Estimates, from a fitted model

# ML-estimated melting point [kelvins]; ML-estimated formation enthalpy [eV/atom]; ML-estimated Debye characteristic temperature [kelvin]; ML-estimated microhardness [GPa]; ML-estimated thermal conductivity [W/(m K)]
In<sub>5</sub>Pb<sub>3</sub> = 401, -0.02, 100, 0.62, 15.5
Eu<sub>3</sub>K<sub>2</sub>Ge<sub>2</sub>Se<sub>8</sub> = 1183, -1.43, 180, 1.60, 0.96
WCl<sub>8</sub> = 376, -0.84, 150, 1.01, 1.41
caesium hexachlororuthenate(IV) = 750, -1.54, 130, 1.14, 0.73
MnSe<sub>6</sub>Ga<sub>6</sub> = 1178, -0.77, 230, 2.20, 2.55
Zr<sub>0.5</sub>Pr<sub>0.5</sub>C<sub>0.87</sub> = 2495, -0.73, 450, 10.5, 13.2
ReLu<sub>3</sub>O<sub>8</sub> = 2072, -3.13, 370, 10.2, 2.41
Ta<sub>2</sub>CrO<sub>8</sub> = 1498, -2.55, 350, 6.9, 3.35
Hf2V2O = 2138, -1.18, 340, 8.9, 12.6
orthorhombic Gd<sub>2</sub>Cu [Fddd, no. 70] = 1024, -0.17, 180, 1.69, 8.7
hexagonal KMgBr<sub>3</sub> [P6<sub>3</sub>/mmc, no. 194] = 794, -1.93, 180, 0.54, 0.82
TlPdI<sub>3</sub> = 639, -0.44, 100, 0.77, 0.54
AgH (silver hydride) = 696, 0.19, 230, 1.14, 3.47
EuBr<sub>3</sub> (europium(III) bromide) = 879, -2.03, 150, 0.89, 1.14
CeC = 2133, -0.47, 290, 6.7, 10.6
YOI (yttrium oxyiodide) = 1705, -3.02, 220, 3.22, 3.53
SmRh<sub>3</sub> = 1807, -0.51, 260, 2.86, 21.2
Rb5TbMo4O16 = 1198, -2.37, 250, 2.50, 1.32
NCd = 1018, 0.41, 290, 3.74, 7.8
Na<sub>3</sub>Rb<sub>6</sub>Bi<sub>8</sub> = 771, -0.46, 120, 0.71, 2.95
BaWF6 = 995, -3.25, 260, 2.98, 1.67
Rh3Sr2Se2 = 1520, -1.01, 250, 2.73, 9.6
Cs<sub>2</sub>LaBr<sub>5</sub> = 987, -2.24, 130, 0.494, 0.52
SrB<sub>8</sub>H<sub>4</sub>O<sub>15</sub> = 814, -2.40, 470, 5.6, 2.64
GdAs<sub>2</sub> = 1619, -1.07, 280, 4.58, 2.29
Ba<sub>3</sub>Fe<sub>2</sub>O<sub>5</sub>H<sub>2</sub> = 1289, -2.10, 280, 3.99, 1.74
SbF5 = 374, -2.26, 230, 1.45, 2.57
Al<sub>2</sub>MgO<sub>2</sub>Se<sub>2</sub> = 1585, -2.26, 390, 4.55, 3.42
Rh<sub>3</sub>Mg<sub>2</sub>Te<sub>2</sub> = 1450, -0.64, 260, 3.65, 15.0
OAu<sub>3</sub> = 948, 0.09, 140, 1.67, 3.05
CaBrCl (calcium bromide chloride) = 1013, -2.57, 210, 0.57, 1.80
Lu6V23 = 1609, 0.00, 240, 3.76, 10.0